crystal, symmetry, system, theory, remark, ionisation energy [eV]
W₂Si₃O₁₂, No. 167, "(101̄4) surface, from the bulk band edges", ML-HSE06, -, 9.6
Li₃SnSb₃Te₆Se, No. 146, "(101̄0) surface, from the bulk band edges", ML-HSE06, -, 5.0
CaMnO₃, No. 221, "(110) surface, from the bulk band edges", ML-HSE06, -, 7.4
RbCON₄H, No. 2, "(011) surface, from the bulk band edges", ML-r²SCAN, -, 5.6
Sr₃GaH₆, No. 14, "(010) surface, from the bulk band edges", ML-HSE06, -, 3.7
KMnF₃, No. 221, "(110) surface, from the bulk band edges", ML-HSE06, -, 6.7
RbPaI₂Br₈, No. 2, "(101) surface, from the bulk band edges", ML-r2SCAN+rVV10, -, 6.8
Rb8SiMo6O24, C2/m, "(100) surface, from the bulk band edges", ML-r²SCAN, -, 6.1
Ca₃Ge₂S₄, No. 14, "(101̄) surface, from the bulk band edges", ML-r²SCAN, -, 4.2
Mg₂GaNbN₄, No. 31, "(110) surface, from the bulk band edges", ML-HSE06, -, 5.4
MgSi16O32, P2/m, "(111) surface, from the bulk band edges", ML-r²SCAN, -, 4.9
NbMoO₄, No. 19, "(001) surface, from the bulk band edges", ML-r²SCAN, -, 5.6
Bi2Sb4TeSe10, P-1, "(110) surface, from the bulk band edges", ML-HSE06, -, 5.4
Y2W4O15, P21/c, "(010) surface, from the bulk band edges", ML-HSE06, -, 9.9
Sr₄Sn₃O₁₀, No. 64, "(010) surface, from the bulk band edges", ML-HSE06, -, 5.5
BeSr₂V₂O₈, No. 166, "(0001) surface, from the bulk band edges", ML-r²SCAN, -, 5.3
CaDy₂O₄, No. 227, "(110) surface, from the bulk band edges", ML-HSE06, 4f levels left out, 5.6
Rb₂CeUO₆, No. 225, "(110) surface, from the bulk band edges", ML-r²SCAN, -, 6.2
ZnSiAsP, No. 9, "(010) surface, from the bulk band edges", ML-r²SCAN, -, 5.4
La₄N₂S₃, No. 12, "(100) surface, from the bulk band edges", ML-HSE06, -, 5.2
Ra₂GaSbS₅, No. 62, "(001) surface, from the bulk band edges", ML-HSE06, -, 5.4
Ga₂GeSe, No. 122, "(101) surface, from the bulk band edges", ML-r²SCAN, -, 4.9
Cu2UO2(AsO4)2, C2/m, "(001) surface, from the bulk band edges", ML-HSE06, -, 8.6
AcInO₂Se, No. 11, "(100) surface, from the bulk band edges", ML-r²SCAN, -, 5.7
NaBS₂, No. 122, "(102) surface, from the bulk band edges", ML-r²SCAN, -, 5.6
PoO2, Ima2, "(110) surface, from the bulk band edges", ML-r²SCAN, -, 5.8
Li2TeO3, P21, "(10-1) surface, from the bulk band edges", ML-HSE06, -, 6.7
Sc2O3, R-3c, "(10-14) surface, from the bulk band edges", ML-r²SCAN, -, 6.6
Al₄PdO₇, No. 12, "(101̄) surface, from the bulk band edges", ML-r²SCAN, -, 5.9
BaMnGaF7, P21/c, "(10-2) surface, from the bulk band edges", ML-r2SCAN+U, -, 6.5
SnGe₂Si, No. 122, "(101) surface, from the bulk band edges", ML-HSE06, -, 4.5
LaTi₃InCoO₉, No. 2, "(021) surface, from the bulk band edges", ML-r2SCAN+U, -, 4.8